Crystal, Symmetry, Case, Functional, Remark, Result
AsLaS4, P-42c, -, ML-r2SCAN and r2SCAN+rVV10, -, εs 10.8
platinum disulfide monolayer on a molybdenum(100) electrode, -, -, ML-r2SCAN+rVV10 with HSE06 band edges, this method failed a lab check, Schottky barrier Φn 1.73 eV
Ti2H, I4/m, (110) facet, ML-DFT (r2SCAN), -, work function 3.54 eV
rubidium iodide (100) [Fm-3m] grown on xenon difluoride (101) [I4/mmm], -, -, ML-r2SCAN+rVV10 with HSE06 band edges, -, valence band lineup (RbI measured from XeF2) 2.30 eV
CaLa2GeO6, P21/c, "(010) surface, from the bulk band edges", ML-DFT (r2SCAN), -, ionisation energy 6.05 eV
BaNi2(AsO4)2, R-3, -, ML-r2SCAN+U and HSE06, -, εs 10.1
Ca3PdAl2, Pc, -, ML-DFT (r2SCAN), -, E_form -0.43 eV atom⁻¹
Tl2SnSe, I-42d, "neutral vacant Tl site (Va_Tl), thallium-rich environment", ML-r2SCAN+rVV10, -, formation enthalpy 0.63 eV
MgZnCuMnTi4O12, P1, -, ML-hybrid DFT (HSE06), -, estimated bandgap energy 2.08 eV
"amorphous SiO2/HfO2 with a mixed-oxide dipole layer (50% Po, 50% Ra)", -, -, ML-DFT (r2SCAN), a learned potential made the glass; this method failed a lab check; the HfO2 is largely crystalline, threshold voltage shift ΔVth -1.317 V
cadmium sulfide (10-10)–hafnium dihydride interface, -, -, ML-DFT (r2SCAN), -, γ_int -0.20 J/m2
"In0.125Al0.5Ga0.375As–germanium heterointerface, pseudomorphic on GaAs(001)", -, -, ML-HSE06 + spin-orbit coupling, this method failed a lab check, valence band lineup (In0.125Al0.5Ga0.375As measured from Ge) -0.82 eV
NaCuF4, P-1, -, ML-r2SCAN+U, -, rigidity modulus 20.1 GPa
CsIn5Te8, I-4m2, -, ML-hybrid DFT (HSE06), -, estimated bandgap energy 1.27 eV
"amorphous niobium strontium aluminum oxide (Sr/(Nb+Sr+Al) = 0.22, Al/(Nb+Sr+Al) = 0.18)", -, -, ML-r2SCAN+rVV10, a learned potential made the glass, Young's modulus 71 GPa
Sc6SeO12, R-3, (35-81) facet, an ML model of the study of adsorption in HSE06+D4 (starting from r2SCAN's structures), -, ΔE_ads(H2O) at the HSE06-D4 level -1.26 eV